Machine-learning estimates, not calculations

Calculations on the ($\mathrm{I_{O}}$–$\mathrm{Sc_{Si}}$) defect complex in α-quartz silica in P3$_{2}$21 with ML-predicted HSE06 (remark: shallow levels aren't counted) yield a (0/-) defect level above the top of the valence band of 7.03 eV.
Calculations on the ($\mathrm{Pd_{C}}$–$\mathrm{Cr_{i}}$) defect complex in 4H-silicon carbide with ML-HSE06 (remark: shallow levels aren't counted) yield a (+/0) defect level above the top of the valence band of 1.49 eV.
With ML-predicted HSE06, we obtain for the ($\mathrm{P_{O}}$–$\mathrm{V_{O}}$) defect complex in rock-salt magnesium oxide (remark: shallow levels aren't counted) a (3+/2+) defect level above the top of the valence band of 1.37 eV.
With ML-HSE06, we obtain for the ($\mathrm{Y_{Hf}}$–$\mathrm{N_{i}}$) defect complex in monoclinic hafnium oxide (remark: shallow levels aren't counted) a (2+/+) defect level above the top of the valence band of 1.24 eV.
With ML-predicted HSE06, we obtain for the ($\mathrm{Cd_{Sn}}$–$\mathrm{N_{i}}$) defect complex in tetragonal rutile tin dioxide (remark: shallow levels aren't counted) a (0/-) defect level above the top of the valence band of 2.37 eV.
Calculations on the ($\mathrm{Re_{Ga}}$–$\mathrm{Sn_{Ga}}$) defect complex in wurtzite gallium nitride with ML-HSE06 (remark: shallow levels aren't counted) yield a (4+/3+) defect level above the top of the valence band of 0.15 eV.
Calculations on the ($\mathrm{La_{Zr}}$–$\mathrm{Co_{i}}$) defect complex in ordered Hf$_{0.5}$Zr$_{0.5}$O$_{2}$ in Pc (an ordered alloy) with ML-predicted HSE06 (remark: shallow levels aren't counted) yield a (-/2-) defect level above the top of the valence band of 4.99 eV.
With surrogate HSE06, we obtain for the ($\mathrm{Na_{Zn}}$–$\mathrm{C_{i}}$) defect complex in B4 zinc oxide (remark: shallow levels aren't counted) a (0/-) defect level above the top of the valence band of 2.36 eV.